Task: estimate the ML-r2SCAN meta-GGA result for BaReAsF [R3m, No. 160].
Answer: ε2 at 0.5 eV excluding the intraband (Drude) term 1.9

Q: What does ML-r2SCAN meta-GGA give for La6ZnIn intermetallic [I4/mmm, No. 139]?
A: The ε2 at 0.5 eV excluding the intraband (Drude) term is 74.

Q: What does ML-r2SCAN meta-GGA give for Pt2Ga3 intermetallic [P63/mmc, No. 194]?
A: The ε2 at 0.5 eV excluding the intraband (Drude) term is 44.

Task: estimate the ML-r2SCAN meta-GGA result for Ca5ScSiSn [I4/mcm, No. 140].
Answer: ε2 at 0.5 eV excluding the intraband (Drude) term 16

Q: What does ML-r2SCAN meta-GGA give for yttrium aluminum silicide (YAl3Si) [I4mm, No. 107]?
A: The ε2 at 0.5 eV excluding the intraband (Drude) term is 76.

Task: estimate the ML-r2SCAN meta-GGA result for Sr3GaPt4 intermetallic [P4/mmm, No. 123].
Answer: ε2 at 0.5 eV excluding the intraband (Drude) term 39

Q: What does ML-r2SCAN meta-GGA give for Ba3Au4Ga7 intermetallic [C2/m, No. 12]?
A: The ε2 at 0.5 eV excluding the intraband (Drude) term is 82.

Q: What does ML-r2SCAN meta-GGA give for yttrium gallium zinc silicide (YGaZnSi2) [I-4m2, No. 119]?
A: The ε2 at 0.5 eV excluding the intraband (Drude) term is 68.

Task: estimate the ML-r2SCAN meta-GGA result for Ba2Zn9Ga [P4/mmm].
Answer: ε2 at 0.5 eV excluding the intraband (Drude) term 88

Task: estimate the ML-r2SCAN meta-GGA result for UNaBi2 intermetallic [P4/nmm, No. 129].
Answer: ε2 at 0.5 eV excluding the intraband (Drude) term 26

Q: What does ML-r²SCAN+rVV10 give for AgSeI4 [Cccm, No. 66]?
A: The ε2 at 0.5 eV excluding the intraband (Drude) term is 9.

Task: estimate the ML-r2SCAN meta-GGA result for BiNb2Co intermetallic [P21/m, No. 11].
Answer: ε2 at 0.5 eV excluding the intraband (Drude) term 54

Task: estimate the ML-r2SCAN meta-GGA result for barium hafnium zirconium arsenide (Ba3Hf2ZrAs6) [C2/m, No. 12].
Answer: ε2 at 0.5 eV excluding the intraband (Drude) term 1.8

Task: estimate the ML-r2SCAN meta-GGA result for MgZr2La intermetallic [P4mm, No. 99].
Answer: ε2 at 0.5 eV excluding the intraband (Drude) term 82

Q: What does ML-r2SCAN meta-GGA give for strontium nickel phosphide (SrNi2P2) [Fddd, No. 70]?
A: The ε2 at 0.5 eV excluding the intraband (Drude) term is 62.

Q: What does ML-r2SCAN meta-GGA give for BaCu5Al2 intermetallic [Immm, No. 71]?
A: The ε2 at 0.5 eV excluding the intraband (Drude) term is 79.

Task: estimate the ML-r2SCAN meta-GGA result for HfWMn2 intermetallic [Fm-3m, No. 225].
Answer: ε2 at 0.5 eV excluding the intraband (Drude) term 17

Task: estimate the ML-r2SCAN meta-GGA result for FeCoCuPt [I-4m2].
Answer: ε2 at 0.5 eV excluding the intraband (Drude) term 36

Q: What does ML-r2SCAN meta-GGA give for YAl2Ru9Rh17 intermetallic [I4/mmm, No. 139]?
A: The ε2 at 0.5 eV excluding the intraband (Drude) term is 200.

Task: estimate the ML-r2SCAN meta-GGA result for Sc2Pd4GeAs [Amm2, No. 38].
Answer: ε2 at 0.5 eV excluding the intraband (Drude) term 34

Q: What does ML-r2SCAN meta-GGA give for calcium zinc gallium silicide (Ca2Zn3Ga3Si14) [R3m, No. 160]?
A: The ε2 at 0.5 eV excluding the intraband (Drude) term is 11.

Q: What does ML-r2SCAN meta-GGA give for Li5AsGa [P4/mmm]?
A: The ε2 at 0.5 eV excluding the intraband (Drude) term is 7.

Task: estimate the ML-r2SCAN meta-GGA result for Hf14Ni3P6Pt6Au3 [Pm].
Answer: ε2 at 0.5 eV excluding the intraband (Drude) term 53

Task: estimate the ML-r2SCAN meta-GGA result for Pd2InPt intermetallic [Pmmn, No. 59].
Answer: ε2 at 0.5 eV excluding the intraband (Drude) term 56

Task: estimate the ML-r2SCAN meta-GGA result for Mn4V2Ga3 intermetallic [C2/m, No. 12].
Answer: ε2 at 0.5 eV excluding the intraband (Drude) term 43

Q: What does ML-r2SCAN meta-GGA give for Sc8CoAu2 intermetallic [C2/m, No. 12]?
A: The ε2 at 0.5 eV excluding the intraband (Drude) term is 40.

Task: estimate the ML-r2SCAN meta-GGA result for IrPtNiIn [F-43m].
Answer: ε2 at 0.5 eV excluding the intraband (Drude) term 65

Q: What does ML-r2SCAN meta-GGA give for ScTi2Sn2 [Cmcm]?
A: The ε2 at 0.5 eV excluding the intraband (Drude) term is 44.

Q: What does ML-r2SCAN meta-GGA give for Sr2Ir3CuGa4 [P-4m2]?
A: The ε2 at 0.5 eV excluding the intraband (Drude) term is 78.

Task: estimate the ML-r2SCAN meta-GGA result for Pd6Ag5Bi intermetallic [Immm, No. 71].
Answer: ε2 at 0.5 eV excluding the intraband (Drude) term 65

Q: What does ML-r2SCAN meta-GGA give for erbium rhodium silicide (Er4Rh7Si6) [Im-3m, No. 229]?
A: The ε2 at 0.5 eV excluding the intraband (Drude) term is 40.

Q: What does ML-r2SCAN meta-GGA give for CaMgCu2Si2Pt2 [C2/m]?
A: The ε2 at 0.5 eV excluding the intraband (Drude) term is 52.